These calculated values have been blurred a little, so none is exact.

Here the transfer energy from bulk Si to bulk Si₀.₅Ge₀.₅ for Na as an interstitial at the interface of Si0.5Ge0.5 on Si(001) (1.69×10¹⁴ per cm²) (remark: the alloy is an ordered stand-in) is given by approximate r2SCAN meta-GGA as about -0.26 eV.
The predicted ΔE_m for migration in the (0 0 1) plane for diffusion of interstitial Ru in hexagonal La₂O₃ (#164, +1 charge state, unpaired electrons: 1), using approximate r2SCAN meta-GGA, is about 2.26 eV.
Method: approximate HSE06 hybrid DFT; property: (2+/0) level relative to the valence band maximum; structure: the complex formed by Te replacing P and H in an interstitial position in zinc-blende GaP (#216) (remark: Te_P–H_i(+2) is lower with its parts further apart); value: about 0.40 eV.
Estimated (1−/2−) level's depth below the conduction band minimum for the complex formed by Ga replacing Zr and an O vacancy in m-ZrO₂ (approximate HSE06 hybrid DFT): about 0.02 eV.
In this work, the substitutional impurity energy on the germanium site in the sixth atomic plane of Si₀.₂₅Ge₀.₇₅, referenced to the principal interface site for P in place of Ge or Si at the interface of Ge on Si0.25Ge0.75(001) (1.59×10¹⁴ per cm²) (remark: the alloy is an ordered stand-in) at the approximate r2SCAN meta-GGA level is -0.01 eV.
For a system consisting of a bilayer with GeBi₂Te₄ on top of GaS, the approximate r2SCAN+rVV10 with HSE06 band edges ΔE_c (top layer relative to the bottom layer) is -1.0 eV.
The approximate HSE06 hybrid DFT number for the (0/1−) level's depth below the conduction band minimum of Sc on Mg's site next to a vacancy of O in MgO (Fm-3m) (remark: at or just beyond a band edge in HSE06) is about 0.19 eV.
According to approximate HSE06 with spin–orbit coupling, the shift in the Schottky barrier for electrons for a-Ti₀.₅₀Si₀.₅₀/Si interface model 14 with As_Si in plane 3 (site 4, 4 Si in the first shell) equals about -0.03 eV.
With approximate r2SCAN meta-GGA, the Gibbs energy of GB segregation for the S impurity in Ir at T = 650 K is about -1.8 eV.
For a system consisting of the complex formed by N replacing O and S replacing O in low quartz (SiO₂) (remark: the host may rearrange around N_O–S_O(+3); N_O–S_O(+3) may not be converged; the host may rearrange around N_O–S_O(+2)), the approximate HSE06 hybrid DFT (3+/2+) level's depth below the conduction band minimum is about 7.5 eV.
Our approximate r2SCAN meta-GGA estimate of the metastable acceptor ionization energy (0/1−) for H in an interstitial position in MgO (#225) is about 2.9 eV.
Note that the approximate HSE06 hybrid DFT binding energy (positive = bound) for (S_{O}-V_{Hf})⁰ from S_{O}⁰ + V_{Hf}⁰ for the complex formed by S replacing O and a Hf vacancy in baddeleyite-type HfO₂ (remark: S_O–v_Hf(0) can rearrange into a lower defect; S_O–v_Hf can rearrange into a lower defect; the host may rearrange around v_Hf(0)) is 7.4 eV.
